## CoHf2O5 (No. 62)
ML-HSE06 results
high-frequency dielectric constant: 4.34

## Ba3YTlCu7O13 (P-1)
ML-PBEsol+U results
high-frequency dielectric constant: 7.15

## BiInSe3 (No. 11)
ML-r²SCAN and r²SCAN+rVV10 results
high-frequency dielectric constant: 10.6

## TiGe2O6 (No. 31)
ML-HSE06 results
high-frequency dielectric constant: 4.62

## HoBiSe3 (No. 7)
ML-r2SCAN results
electronic part of the relative permittivity at the r²SCAN level: 9.7

## Mg2ZnO3 (No. 9)
ML-r²SCANh results
high-frequency dielectric constant: 3.04

## Y4ZrBi8O20 (No. 197)
ML-HSE06 results
high-frequency dielectric constant: 4.87

## ordered Hf0.875Ti0.125O2 (No. 111)
ML-r2SCAN results
high-frequency dielectric constant: 4.85

## Li2SnP6O18 (No. 1)
ML-HSE06 results
high-frequency dielectric constant: 2.41

## Mn2BeGeS4 (R-3)
ML-r2SCAN results
electronic part of the relative permittivity at the r²SCAN level: 8.6

## PaV2MoO6 (No. 146)
ML-r²SCAN+U and HSE06 results
high-frequency dielectric constant: 6.15

## Fr24CsRb7F32 (No. 13)
ML-r2SCAN results
electronic part of the relative permittivity at the r²SCAN level: 2.34

## CeNCl (No. 129)
ML-HSE06 results
high-frequency dielectric constant: 6.75

## AgCdBTe3 (No. 8)
ML-r2SCAN results
electronic part of the relative permittivity at the r²SCAN level: 8.7

## Li2Mg2Si5O13 (C2/m)
ML-r2SCAN results
electronic part of the relative permittivity at the r²SCAN level: 2.47

## Fe2RhBO6 (No. 14)
ML-r²SCAN+U and HSE06 results
high-frequency dielectric constant: 5.94